Estimated by a model fitted to DFT

Q: What does ML-estimated r²SCAN+rVV10 give for a Fm-3m Ir2P(100)/Pnma YF3(111) stack (remark: this method failed a lab check: work of separation)?
A: The work of separation is 0.7 J/m^2.

Task: estimate the ML-estimated r²SCAN+rVV10 result for a R-3m NaInS2(10-14)/F-43m GaP(110) stack.
Answer: work of separation 0.7 J/m^2

Task: estimate the ML-estimated r²SCAN+rVV10 result for an I4/mmm TaNi2(001)/P-4m2 InGaAs2(100) [zincblende (110)] stack (remark: this method failed a lab check: work of separation).
Answer: work of separation 2.7 J/m^2

Task: estimate the ML-estimated r²SCAN+rVV10 result for an Im-3m V(110)/Pm-3m ZrIr3(110) stack.
Answer: work of separation 6.1 J/m^2

Task: estimate the ML-estimated r²SCAN+rVV10 result for an I4/mmm HfH2(112)/Cmmm Nb5B6(010) stack.
Answer: work of separation 4.1 J/m^2

Q: What does ML-estimated r²SCAN+rVV10 give for Pnma Ir3Si4(100) on Pm-3m BaNbO3(100)?
A: The work of separation is 2 J/m^2.

Q: What does ML-estimated r²SCAN+rVV10 give for a Fm-3m Cu(110)/Pnma TcP3(100) stack (remark: this method failed a lab check: work of separation)?
A: The work of separation is 2.3 J/m^2.

Q: What does ML-estimated r²SCAN+rVV10 give for a Pm-3m TmMg(110)/Pm-3n Nb3Sn(110) stack?
A: The work of separation is 3.1 J/m^2.

Q: What does ML-estimated r²SCAN+rVV10 give for a F-43m GaN(110)/Fd-3m C(111) stack?
A: The work of separation is 4.2 J/m^2.

Task: estimate the ML-estimated r²SCAN+rVV10 result for TaN-terminated ε-Fe2N-type Ta2N(10−11) with a Ga(010) overlayer (remark: this method has passed no lab check, and failed one on pairs that react).
Answer: work of separation 2.3 J/m^2

Q: What does ML-estimated r²SCAN+rVV10 give for a Pm-3m ZrRu(100)/Pnma Ni2Si(100) stack?
A: The work of separation is 4.7 J/m^2.

Task: estimate the ML-estimated r²SCAN+rVV10 result for a Pm-3m YbIn(110)/F-43m TbNiSb(110) stack (remark: this method failed a lab check: work of separation).
Answer: work of separation 1.8 J/m^2